Formula, Symmetry, Method, Remark, Highest optical phonon frequency at Γ [1/cm]
GaAl2(PO4)3, C2, ML-DFT (r2SCAN), without LO-TO splitting, 1240
mercury(II) molybdate (HgMoO4), No. 122, ML-DFT (r2SCAN), without LO-TO splitting, 908
ordered Cs1.2K0.8PtF6, No. 186, ML-DFT (r2SCAN), without LO-TO splitting, 614
CsFeO2 (cesium iron oxide), No. 138, ML-r2SCAN+U, without LO-TO splitting, 736
K4ZrTe4 (potassium zirconium telluride), No. 14, ML-DFT (r2SCAN), without LO-TO splitting, 230
TiMn, Cmmm, ML-DFT (r2SCAN), without LO-TO splitting, 266
Cs2NpO2Br4, No. 12, ML-r2SCAN+rVV10, without LO-TO splitting, 884
Fr2PoOs3I6Cl12, No. 15, ML-r2SCAN+rVV10, without LO-TO splitting, 319